In₃TaN₄ [P3m1]
functional: ML-DFT-r2SCAN
shear modulus μ: 51 GPa

a-Tm₀.₉La₀.₁O₁.₅ deposited on GaN
functional: ML-r2SCAN with hybrid band edges
remark: a learned potential made the glass; this method failed a lab check; 4f levels left out
conduction band offset ΔEc (positive if lower in GaN): 1.44 eV

film of crystalline Mo₃ScN₄ on a-HfSiO₄
functional: ML-DFT-r2SCAN
remark: a learned potential made the glass; this method failed a lab check
metal gate effective work function: 3.98 eV

junction between In₀.₉₃₇₅Al₀.₀₆₂₅As₀.₈₇₅Sb₀.₁₂₅ and In₀.₃₁₂₅Al₀.₅₆₂₅Ga₀.₁₂₅Sb on a (001) InAs substrate
functional: ML-HSE06 + SOC
remark: this method failed a lab check
valence band offset ΔEv (positive if lower in In₀.₃₁₂₅Al₀.₅₆₂₅Ga₀.₁₂₅Sb): -0.40 eV

Pd15MnO4F24 [Cm], (101) surface
functional: ML-DFT-r2SCAN
γ_surf: 0.67 J/m2

HfB₂(0001) [P6/mmm]/SiO₂(101̄0) [P3₂21] interface
functional: ML-r2SCAN+rVV10
remark: this method failed a lab check
separation work: 3.83 J/m2

Na7U5Si4O24 [P-1], P on Si's site
functional: ML-r2SCAN with HSE06 band edges
remark: further charges may be stable
(+/0) charge transition level above the VBM: 2.58 eV

MgS₂ [Pa3̄], at 300 K
functional: ML-DFT-r2SCAN
isotopically pure κph: 11.9 W m-1 K-1

Ti [P6₃/mmc], isolated Cu impurity
functional: ML-DFT-r2SCAN
solution energy E_sol (elemental solute reference): 0.38 eV

Ti₂GaN [C222], (110) surface plane
functional: ML-DFT-PBEsol
work function Φ: 3.78 eV

Ru(0001) in contact with KBr(110) (rock salt structure)
functional: ML-r2SCAN+rVV10 with HSE06 band edges
n-type Schottky barrier height: 2.08 eV

TbNiSb(100) [F4̄3m]/CuInO₂(112̄0) [R3̄m] interface
functional: ML-r2SCAN+rVV10
remark: this method failed a lab check
separation work: 1.90 J/m2

LaIr₂Rh₂ [I4/mmm], (105) surface plane
functional: ML-r2SCAN+rVV10
γ_surf: 2.18 J/m2

MoOs on amorphous ZrO2 with 2 O/nm² between them
functional: ML-DFT-r2SCAN
remark: a learned potential made the glass
unrelaxed interfacial separation energy per unit area: 3.12 J/m2

Y₃AlTe₆ [Cmc2₁], Al_Te defect
functional: ML-DD-RSH-CAM
remark: further charges may be stable
(0/−) charge transition level above the VBM: 1.39 eV

Pm-3m Cu3Au(111) on Pm-3m ScPd3(111)
functional: ML-r2SCAN+rVV10
remark: this method failed a lab check
separation work: 3.41 J/m2

amorphous 29.5Al₂O₃-28.8SrO-27.3HfO₂-14.4La₂O₃ (mol%)
functional: ML-r2SCAN+rVV10
remark: a learned potential made the glass
density ρ: 5.37 g/cm^3

Pr₆Sn₈Pd₃Rh₃ [P3̄]
functional: ML-DFT-HSE06
remark: 4f levels left out
predicted band gap Eg: 0.00 eV

amorphous Zr55Si25Al15Hf5 oxide
functional: ML-r2SCAN with HSE06's shift
remark: a learned potential made the glass; this method failed a lab check
predicted optical band gap (Tauc): 5.39 eV

junction between In₀.₁₂₅Ga₀.₈₇₅As₀.₀₆₂₅Sb₀.₉₃₇₅ and Al₀.₉₃₇₅Ga₀.₀₆₂₅As₀.₃₁₂₅Sb₀.₆₈₇₅ on a (001) GaSb substrate
functional: ML-HSE06 + SOC
remark: this method failed a lab check
valence band offset ΔEv (positive if lower in Al₀.₉₃₇₅Ga₀.₀₆₂₅As₀.₃₁₂₅Sb₀.₆₈₇₅): 0.52 eV

IrAsSe [P2₁3]
functional: ML-GW (G0W0@r2SCAN)
predicted band gap Eg: 1.93 eV

MnRe2Ge3 [P3m1]
functional: ML-DFT-r2SCAN
Drude plasma frequency: 2.98 eV

Cs₂HfAgAs₂Pd₄ [P4̄m2], neutral V_As defect, As-rich
functional: ML-DFT-r2SCAN
formation enthalpy: 3.07 eV

Rh(001) in contact with TaSi₂(101̄1) (C40 structure)
functional: ML-r2SCAN+rVV10
remark: this method failed a lab check
ideal work of separation (W_sep): 5.10 J/m2